Output of a DFT surrogate for possibly hypothetical materials (not simulated directly).

ML-r²SCAN gives the RbNbO9S2(101) surface [Pnma] an ionization potential of 7.29 eV.

ML-r²SCAN predicts that the Bi4Fr2Se7(100) surface [P2_1/m] has an ionization potential of 4.42 eV.

ML-r²SCAN gives the GaSiTe(001) surface [Pbca] an ionization potential of 5.12 eV.

ML-r²SCAN predicts that the SnAs(001) surface [C2/c] has an ionization potential of 4.97 eV.

ML-r2SCAN+rVV10 gives the (010) surface of AgInTiS3 [Cmcm] an ionization potential of 4.82 eV.

ML-r2SCAN+rVV10 gives the (100) surface of Ag2InAlTe4 [I-4] an ionization potential of 5.26 eV.

ML-r²SCAN predicts that the MnZnSrN2(11-20) surface [P3m1] has an ionization potential of 2.92 eV.

ML-r²SCAN gives the Nb2Ba2O7(210) surface [Fd-3m] an ionization potential of 4.72 eV.

ML-r²SCAN gives the (0001) surface of La3Ga3IrO12 [R-3m] an ionization potential of 5.65 eV.

ML-r²SCAN gives the Ta2MgO6(100) surface [P4_2/mnm] an ionization potential of 8.14 eV.

ML-r²SCAN gives the (104) surface of PtTiO4 [Pmmm] an ionization potential of 6.69 eV.

ML-r²SCAN predicts that the AuSbO4(010) surface [Cc] has an ionization potential of 7.43 eV.

ML-r²SCAN predicts that the Ag4K2Se3(201) surface [C2/m] has an ionization potential of 4.11 eV.

ML-r²SCAN predicts that the ZnAs2S(11-23) surface [R3m] has an ionization potential of 5.16 eV.

ML-r2SCAN+rVV10 predicts that the (211) surface of LiBaSbS3 [Pbam] has an ionization potential of 4.79 eV.

ML-r²SCAN gives the (031) surface of Mg8SrN6 [C222] an ionization potential of 3.11 eV.

ML-r²SCAN predicts that the (012) surface of C13H13NO3S [P21] has an ionization potential of 5.72 eV.

ML-r2SCAN+rVV10 gives the C8H7N9O8(100) surface [P-1] an ionization potential of 6.68 eV.

ML-r²SCAN gives the (110) surface of MgGa4GeAs6 [I-42d] an ionization potential of 5.23 eV.

ML-r²SCAN predicts that the (110) surface of BiHf17Ti6O48 [Cm] has an ionization potential of 6.17 eV.

ML-r²SCAN predicts that the HfO5S(510) surface [C2/c] has an ionization potential of 8.14 eV.

ML-r²SCAN gives the (0001) surface of RbInS2 [P63/mmc] an ionization potential of 1.97 eV.

ML-r2SCAN+U predicts that the PdSi2O6(101) surface [P4_2/mnm] has an ionization potential of 7.65 eV.

ML-r²SCAN gives the (010) surface of Sr2SnSe4 [Ama2] an ionization potential of 4.92 eV.